# Predictions of a model fitted to DFT (not simulated directly)

Nb4Co5Bi5 (I-4) by ML-r2SCAN shifted to the HSE06 gap -> onset of direct absorption at 1 per μm 1.66 eV
double perovskite Ba₂ScSbO₆ by ML-r2SCAN shifted to the HSE06 gap -> onset of direct absorption at 1 per μm 5.86 eV
CsLuS₂ (R3̄m) by ML-r2SCAN+rVV10 shifted to the HSE06 gap -> onset of direct absorption at 1 per μm 3.72 eV
Cs₂Mg₂NbBiO₁₂ (R3) by ML-r2SCAN shifted to the HSE06 gap -> onset of direct absorption at 1 per μm 3.52 eV
Mg₄Ti₃In₂O₆F₁₀ (Pc) by ML-r2SCAN shifted to the HSE06 gap -> onset of direct absorption at 1 per μm 2.96 eV
La₂CaS₄ (C2/m) by ML-r2SCAN+rVV10 shifted to the HSE06 gap -> onset of direct absorption at 1 per μm 3.31 eV
Rb₂ZrCl₄F₂ (C2/m) by ML-r2SCAN+rVV10 shifted to the HSE06 gap -> onset of direct absorption at 1 per μm 5.31 eV
K₂SrLi₄Cd₃Cl₁₄ (Cm) by ML-r2SCAN+rVV10 shifted to the HSE06 gap -> onset of direct absorption at 1 per μm 5.33 eV
Ga2NiCl5 (Cm) by ML-r2SCAN+U+rVV10 shifted to the HSE06 gap -> onset of direct absorption at 1 per μm 2.53 eV
Li₁₂Ti₂ZnNi₂Br₂₂ (P2/c) by ML-r2SCAN+U+rVV10 shifted to the HSE06 gap -> onset of direct absorption at 1 per μm 3.19 eV
Y₆ReO₁₂ (R3̄) by ML-r2SCAN shifted to the HSE06 gap -> onset of direct absorption at 1 per μm 2.06 eV
K₅AsBi₂ (R3̄m) by ML-r2SCAN shifted to the HSE06 gap with spin–orbit coupling -> onset of direct absorption at 1 per μm 0.54 eV